Output of a DFT surrogate for possibly hypothetical materials (not simulated directly):

ML-r2SCAN run on crystalline TaV electrode on HfSiO₄ (remark: a learned potential made the glass; this method failed a lab check) finished: EWF = 4.14 eV